Machine-learning estimates, not calculations

When orthorhombic cobalt monoboride (001)/cubic boron nitride (100) is calculated with ML-estimated r2SCAN+rVV10 (remark: this method failed a lab check: work of separation), the work of interfacial separation is 3.22 J/m^2.
We ran ML-estimated r2SCAN+rVV10 on Im-3m Li(111) on Pm-3n Nb3Pt(111) and found that its work of interfacial separation is 2.51 J/m^2.
We ran ML-estimated r2SCAN+rVV10 on hexagonal tungsten carbide (10-10)/cubic FeNi3(110) and found that its work of interfacial separation is 4.4 J/m^2.
When R-3m B13C2(0001) on Pm-3m NbRh3(110) is calculated with ML-estimated r2SCAN+rVV10, the work of interfacial separation is 4.35 J/m^2.
When tetragonal Nb5Te4(100)/cubic nickel disilicide (110) is calculated with ML-estimated r2SCAN+rVV10, the work of interfacial separation is 0.68 J/m^2.
When hexagonal molybdenum diselenide (0001)/cubic cesium tellurium chloride (111) is calculated with ML-estimated r2SCAN+rVV10, the work of interfacial separation is 0.24 J/m^2.
We ran ML-estimated r2SCAN+rVV10 on Pm-3n Mo3Ga(110) on Pnma Sr3SiO(100) (remark: this method failed a lab check: work of separation) and found that its work of interfacial separation is 2.36 J/m^2.
When rhombohedral PtCoO2(0001)/cubic Sr3BiN(110) is calculated with ML-estimated r2SCAN+rVV10 (remark: this method failed a lab check: work of separation), the work of interfacial separation is 2.94 J/m^2.
We ran ML-estimated r2SCAN+rVV10 on cubic gold(111)/rhombohedral antimony triiodide (01-12) (remark: this method failed a lab check: work of separation) and found that its work of interfacial separation is 0.56 J/m^2.
We ran ML-estimated r2SCAN+rVV10 on Fd-3m YIr2(110) on Imm2 Cu2SnTe3(010) and found that its work of interfacial separation is 2.39 J/m^2.
When tetragonal Hf3Te2(001)/tetragonal titanium trialuminide (112) is calculated with ML-estimated r2SCAN+rVV10, the work of interfacial separation is 0.84 J/m^2.
We ran ML-estimated r2SCAN+rVV10 on cubic cesium(111)/cubic Pd13Te3(111) and found that its work of interfacial separation is 1.52 J/m^2.
We ran ML-estimated r2SCAN+rVV10 on lead(001)/tantalum(V) nitride (110) (remark: this method failed its lab check) and found that its work of separation (WoS) is 0.65 J/m^2.
When cubic YNi2(100)/hexagonal zirconium diboride (11-20) is calculated with ML-estimated r2SCAN+rVV10, the work of interfacial separation is 3.86 J/m^2.
When cubic Mo3Al2C(110)/cubic boron arsenide (110) is calculated with ML-estimated r2SCAN+rVV10 (remark: this method failed a lab check: work of separation), the work of interfacial separation is 2.41 J/m^2.
We ran ML-estimated r2SCAN+rVV10 on cubic platinum(110)/monoclinic Ni3Sn4(20-1) and found that its work of interfacial separation is 3.49 J/m^2.
We ran ML-estimated r2SCAN+rVV10 on tetragonal BaNb7O9(001)/orthorhombic silver sulfate (001) (remark: this method failed a lab check: work of separation) and found that its work of interfacial separation is 1.14 J/m^2.
We ran ML-estimated r2SCAN+rVV10 on tetragonal diiron boride (001)/hafnium oxide (100) [Pca21] (remark: this method failed a lab check: work of separation) and found that its work of interfacial separation is 2.04 J/m^2.
We ran ML-estimated r2SCAN+rVV10 on Sr(111) on KMgF3(110) (cubic perovskite structure) (remark: this method failed a lab check: a work of adhesion's change between two substrates) and found that its work of separation (WoS) is 0.54 J/m^2.
When cubic ErMg(100)/cubic cesium fluoride (100) is calculated with ML-estimated r2SCAN+rVV10 (remark: this method failed a lab check: work of separation), the work of interfacial separation is 0.62 J/m^2.
When cubic ScPt(111)/cubic scandium fluoride (110) is calculated with ML-estimated r2SCAN+rVV10 (remark: this method failed a lab check: work of separation), the work of interfacial separation is 1.1 J/m^2.
We ran ML-estimated r2SCAN+rVV10 on orthorhombic dicobalt silicide (101)/titanium disilicide (001) [Fddd] and found that its work of interfacial separation is 4.53 J/m^2.
When cubic NdZn(100)/hexagonal thallium(0001) is calculated with ML-estimated r2SCAN+rVV10, the work of interfacial separation is 1.6 J/m^2.
We ran ML-estimated r2SCAN+rVV10 on P42/mnm RuO2(101) on I4/mcm W2B(001) and found that its work of interfacial separation is 5 J/m^2.
When zirconium(0001)/nickel monosilicide (210) is calculated with ML-estimated r2SCAN+rVV10 (remark: this method has passed no lab check, and failed one on pairs that react), the work of separation (WoS) is 3.83 J/m^2.
When trigonal V6C5(0001)/cubic platinum(100) is calculated with ML-estimated r2SCAN+rVV10, the work of interfacial separation is 5.13 J/m^2.
We ran ML-estimated r2SCAN+rVV10 on hexagonal Ti2AlN(0001)/rhombohedral antimony(0001) and found that its work of interfacial separation is 2.13 J/m^2.
When tetragonal molybdenum disilicide (101)/monoclinic barium orthotitanate (010) is calculated with ML-estimated r2SCAN+rVV10 (remark: this method failed a lab check: work of separation), the work of interfacial separation is 1.06 J/m^2.
When hexagonal titanium diboride (10-11)/hexagonal chromium antimonide (10-10) is calculated with ML-estimated r2SCAN+rVV10, the work of interfacial separation is 2.53 J/m^2.
When cubic neodymium hexaboride (111)/hexagonal osmium(0001) is calculated with ML-estimated r2SCAN+rVV10, the work of interfacial separation is 3.36 J/m^2.
When orthorhombic Ir3Si4(100)/cubic Nb3Au(100) is calculated with ML-estimated r2SCAN+rVV10, the work of interfacial separation is 4.23 J/m^2.
We ran ML-estimated r2SCAN+rVV10 on P-43m Cu3TaSe4(110) on Pnma MoO3(100) and found that its work of interfacial separation is 0.44 J/m^2.